crystal  symmetry  theory  remark  maximum local spin magnetic moment μ_spin within a sphere [μ_B]
Cs2ZnMnF6  Fm-3m  ML-r2SCAN+U  -  4.3
CaTaMn3P3O15  P-1  ML-r2SCAN+U  -  4.2
Ru₂PtV  P4/mmm  ML-DFT-r2SCAN  -  0.5
Mn₅TaNdCaGe₅  P4/mmm  ML-DFT-r2SCAN  4f moments left out  3.5